Estimated by a model fitted to DFT

| crystal | space group | case | functional | migration barrier [eV] |
|---|---|---|---|---|
| rhombohedral lithium tantalate | R3c | migration of the arsenic interstitial, q=+3 | surrogate r2SCAN | 1.89 |
| anatase titanium dioxide | I4₁/amd | migration of the vanadium interstitial, q=+3 | estimated r2SCAN | 1.18 |
| fluorite-type nickel disilicide | Fm3̄m | diffusion of nickel-site sulfur via nickel vacancies | ML-predicted r2SCAN | 2.81 |
| zinc-blende cadmium telluride | F4̄3m | migration of the niobium interstitial, q=+1 | surrogate r2SCAN | 0.96 |
| TaC | Fm-3m | F migration by the vacancy mechanism, rock-salt, on Ta's site, paired with a vacancy of Ta | ML-estimated r2SCAN | 4.95 |
| zinc-blende ZnTe | F4̄3m | migration of the germanium interstitial, q=-2 | surrogate r2SCAN | 0.85 |
| cuprite cuprous oxide | Pn3̄m | migration of the zinc interstitial, q=+2 | ML-r2SCAN | 0.36 |
| ordered ferroelectric Hf₀.₅Zr₀.₅O₂ | Pc | migration of the phosphorus interstitial, q=+1 | ML-HSE06 | 1.41 |
| TiC | Fm-3m | Hf migration by the vacancy mechanism, rock-salt, on Ti's site, paired with a vacancy of Ti | estimated r2SCAN | 5.26 |
| α-quartz germanium dioxide | P3₁21 | migration of the vanadium interstitial, q=+3 | surrogate r2SCAN | 0.89 |
| rock-salt titanium nitride | Fm3̄m | diffusion of titanium-site antimony via titanium vacancies | ML-estimated r2SCAN | 3.79 |
| tetragonal zirconia | P4₂/nmc | migration of the iron interstitial, q=+2 | ML-estimated HSE06 | 2.17 |
| Si2N2O | Cmc21 | C migration by the interstitial mechanism, orthorhombic, charge 0 | surrogate HSE06 | 2.09 |
| zinc-blende gallium antimonide | F4̄3m | migration of the boron interstitial, q=-1 | estimated r2SCAN | 0.71 |
| ZrSiO4 | I41/amd | S migration by the interstitial mechanism, zircon-type, charge -2 | ML-estimated r2SCAN | 0.43 |
| C54 titanium disilicide | Fddd | diffusion of titanium-site magnesium via titanium vacancies | estimated r2SCAN | 3.93 |